Machine-learning estimates for real and hypothetical materials (not first-principles results)

Formula, Symmetry, System, Functional, Remark, Ionization energy [eV]
SrFe4V2O12(11-23), "R3m, No. 160", from the bulk band edges, ML-DFT-r2SCAN, -, 6.75
Sb2SSe2, R-3m, "(01-15) surface, from the bulk band edges", ML-r²SCAN+rVV10, -, 4.72
La3BVS7(10-10), "P63, No. 173", from the bulk band edges, ML-DFT-r2SCAN, -, 4.44
BAsO3(01-11), "P-3, No. 147", from the bulk band edges, ML-DFT-HSE06, -, 7.32
CsAs2Sc3S6(710), "C2/m, No. 12", from the bulk band edges, ML-r²SCAN+rVV10, -, 4.85
BaAcTlSe4, Ama2, "(010) surface, from the bulk band edges", ML-DFT-HSE06, -, 5.46
MgMo3Se4(100), "P-1, No. 2", from the bulk band edges, ML-DFT-r2SCAN, -, 4.83
Zn4GeAs2S3(001), "I-4m2, No. 119", from the bulk band edges, ML-DFT-HSE06, -, 5.06
KSe3(100), "P21/m, No. 11", from the bulk band edges, ML-DFT-HSE06, -, 5.11
LiPrMo2O8, P4/nnc, "(100) surface, from the bulk band edges", ML-DFT-r2SCAN, 4f levels left out, 8.36
La2O2S(10-11), "P-3m1, No. 164", from the bulk band edges, ML-DFT-HSE06, -, 5.82
Bi2Te3(01-12), "R-3m, No. 166", from the bulk band edges, ML-r²SCAN+rVV10, -, 5.02
Cs2HfF6(01-13), "P-3m1, No. 164", from the bulk band edges, ML-r²SCAN+rVV10, -, 9.07
Si35C37(001), "P-4m2, No. 115", from the bulk band edges, ML-DFT-r2SCAN, -, 5.31
LiUO2(BO3), Pbcm, "(010) surface, from the bulk band edges", ML-DFT-r2SCAN, -, 7.09
CdS(10-10), "P63mc, No. 186", from the bulk band edges, ML-r²SCAN+rVV10, -, 6.39